Approximate values from a learned model (not calculations).

KHSO3 (P-1) (at 300 K) was studied in ML-r2SCAN, where its polycrystalline lattice thermal conductivity (100 nm grain size) equals 0.88 W/mK.

Within ML-r²SCAN+rVV10, Sr2Ca2Bi2O (I4/mmm) (at 300 K) is found to have a polycrystalline lattice thermal conductivity (100 nm grain size) of 2.28 W/mK.

Within ML-r²SCAN+rVV10, RbAuCl3 (I4/mmm) (at 300 K) is found to have a polycrystalline lattice thermal conductivity (100 nm grain size) of 0.45 W/mK.

Within ML-r²SCAN+U, MgYO3 (P63cm) (at 300 K) is found to have a polycrystalline lattice thermal conductivity (100 nm grain size) of 5.7 W/mK.

Within ML-r²SCAN+U, RuFeO4 (I41md) (at 300 K) is found to have a polycrystalline lattice thermal conductivity (100 nm grain size) of 8.9 W/mK.

Within ML-r2SCAN, manganese diphosphide (P21/c) (at 300 K) is found to have a polycrystalline lattice thermal conductivity (100 nm grain size) of 21.7 W/mK.

Within ML-r2SCAN, CdZn2F6 (Pnma) (at 300 K) is found to have a polycrystalline lattice thermal conductivity (100 nm grain size) of 2.17 W/mK.

Within ML-r2SCAN, InCa3Ge2O9 (P-1) (at 300 K) is found to have a polycrystalline lattice thermal conductivity (100 nm grain size) of 2.44 W/mK.

Ag2CuTaS4 (P-42m) (at 300 K) was studied in ML-r2SCAN, where its polycrystalline lattice thermal conductivity (100 nm grain size) equals 1.22 W/mK.

Ho2S4O11 (C2/c) (at 300 K) was studied in ML-r2SCAN, where its polycrystalline lattice thermal conductivity (100 nm grain size) equals 1.47 W/mK.

SbSiTe3 (C2/m) (at 300 K) was studied in ML-r²SCAN+rVV10, where its polycrystalline lattice thermal conductivity (100 nm grain size) equals 1.27 W/mK.

Li2NiO3 (Fdd2) (at 300 K) was studied in ML-r²SCAN+U, where its polycrystalline lattice thermal conductivity (100 nm grain size) equals 7.0 W/mK.

hafnium oxide phosphate (C2/m) (at 300 K) was studied in ML-r2SCAN, where its polycrystalline lattice thermal conductivity (100 nm grain size) equals 3.90 W/mK.

AlGa2Mg2LiTe5 (Cmcm) (at 300 K) was studied in ML-r²SCAN+rVV10, where its polycrystalline lattice thermal conductivity (100 nm grain size) equals 1.14 W/mK.

Within ML-r2SCAN, LaZnAsO (P4/nmm) (at 300 K) is found to have a polycrystalline lattice thermal conductivity (100 nm grain size) of 4.33 W/mK.

PtCsIO6 (P1) (at 300 K) was studied in ML-r2SCAN, where its polycrystalline lattice thermal conductivity (100 nm grain size) equals 3.26 W/mK.

Within ML-r²SCAN+U+rVV10, Ni9Mo2Cs3 (P63/mmc) (at 300 K) is found to have a polycrystalline lattice thermal conductivity (100 nm grain size) of 2.34 W/mK.

chalcopyrite SnMgP2 (at 300 K) was studied in ML-r2SCAN, where its polycrystalline lattice thermal conductivity (100 nm grain size) equals 6.9 W/mK.

Within ML-r²SCAN+rVV10, Ag3RbS2 (P-3m1) (at 300 K) is found to have a polycrystalline lattice thermal conductivity (100 nm grain size) of 0.63 W/mK.

Within ML-r²SCAN+rVV10, AgLaSrTe2S (P4mm) (at 300 K) is found to have a polycrystalline lattice thermal conductivity (100 nm grain size) of 1.06 W/mK.

PbCa2O3 (Immm) (at 300 K) was studied in ML-r2SCAN, where its polycrystalline lattice thermal conductivity (100 nm grain size) equals 3.45 W/mK.

MgLiAsO4 (Pnma) (at 300 K) was studied in ML-r2SCAN, where its polycrystalline lattice thermal conductivity (100 nm grain size) equals 2.80 W/mK.

Within ML-r2SCAN, GdMgPO (P-1) (at 300 K) is found to have a polycrystalline lattice thermal conductivity (100 nm grain size) of 2.86 W/mK.

Within ML-r2SCAN, Li2MnV(PO4)2 (P21/m) (at 300 K) is found to have a polycrystalline lattice thermal conductivity (100 nm grain size) of 2.45 W/mK.

Ga2BaTe4 (Cccm) (at 300 K) was studied in ML-r2SCAN, where its polycrystalline lattice thermal conductivity (100 nm grain size) equals 1.22 W/mK.

Within ML-r2SCAN, Pt3Zn2O8 (P63mc) (at 300 K) is found to have a polycrystalline lattice thermal conductivity (100 nm grain size) of 8.0 W/mK.

Within ML-r²SCAN+rVV10, silicon phosphide (Pbca) (at 300 K) is found to have a polycrystalline lattice thermal conductivity (100 nm grain size) of 14.0 W/mK.

Lu9Y7O24 (C2) (at 300 K) was studied in ML-r2SCAN, where its polycrystalline lattice thermal conductivity (100 nm grain size) equals 4.7 W/mK.

Within ML-r2SCAN, La2NbO8Ta (R3) (at 300 K) is found to have a polycrystalline lattice thermal conductivity (100 nm grain size) of 1.90 W/mK.

CuAlScYSe5 (P4/nmm) (at 300 K) was studied in ML-r2SCAN, where its polycrystalline lattice thermal conductivity (100 nm grain size) equals 1.23 W/mK.

Cr2TeP2Se8 (P-1) (at 300 K) was studied in ML-r²SCAN+rVV10, where its polycrystalline lattice thermal conductivity (100 nm grain size) equals 1.10 W/mK.

Sn3Nb3Tb3Ca2O20 (P-4m2) (at 300 K) was studied in ML-r2SCAN, where its polycrystalline lattice thermal conductivity (100 nm grain size) equals 1.83 W/mK.